Estimated by a model fitted to DFT

When I4/mcm Ir3Si(001) on Pnma NiSi(001) is calculated with ML-estimated r2SCAN+rVV10, the work of separation is 4.6 J m-2.
When LuMg(111) deposited on VIr3(111) is calculated with ML-estimated r2SCAN+rVV10, the work of separation is 3.8 J m-2.
We ran ML-estimated r2SCAN+rVV10 on V(110) deposited on FeB(110) and found that its work of separation is 5.3 J m-2.
We ran ML-estimated r2SCAN+rVV10 on Pmmn RuB2(001) on P-3m1 Tm2O2S(01-11) (remark: this method failed a lab check: work of separation) and found that its work of separation is 1.7 J m-2.
When YbIn(100) deposited on HgCdTe2(100) [zincblende (110)] is calculated with ML-estimated r2SCAN+rVV10 (remark: this method failed a lab check: work of separation), the work of separation is 1.9 J m-2.
We ran ML-estimated r2SCAN+rVV10 on AlF3(10-14) deposited on BAs(110) and found that its work of separation is 0.7 J m-2.
When TaTe4(110) deposited on Ca3GeO(121) is calculated with ML-estimated r2SCAN+rVV10 (remark: this method failed a lab check: work of separation), the work of separation is 1.4 J m-2.
We ran ML-estimated r2SCAN+rVV10 on Pd2Ge(10-10) deposited on WC(11-20) and found that its work of separation is 3.5 J m-2.
When LaGa2(0001) deposited on MgH2(100) is calculated with ML-estimated r2SCAN+rVV10 (remark: this method failed a lab check: work of separation), the work of separation is 1 J m-2.
When Ba(110) on a rhombohedral perovskite-type LaAlO3(10−10) substrate is calculated with ML-estimated r2SCAN+rVV10 (remark: this method failed a lab check: a work of adhesion's change between two substrates), the work of separation is 0.9 J m-2.
We ran ML-estimated r2SCAN+rVV10 on TiAl(101) on a spinel-type MgAl2O4(001) substrate (remark: this method failed a lab check: a work of adhesion's change between two substrates) and found that its work of separation is 0.8 J m-2.
We ran ML-estimated r2SCAN+rVV10 on Pnma Cr3C(001) on C2/m Pt3Si(110) and found that its work of separation is 5.1 J m-2.